Output of a DFT surrogate for possibly hypothetical materials (not calculations):

We ran ML-r2SCAN shifted to the HSE06 gap on Ba2InRuO6 (Fm-3m) and found that its estimated absorption onset energy minus bandgap is 0.450 eV.